ML estimates (not simulated directly).

ML-DFT (r2SCAN) run on CoGeCuIn (space group F-43m) finished: intensity reflection coefficient at 450 nm = 53.4 %
ML-DFT (r2SCAN) run on Sr3Ni4Ag2Ir2Rh4 (space group R-3) finished: intensity reflection coefficient at 450 nm = 58.5 %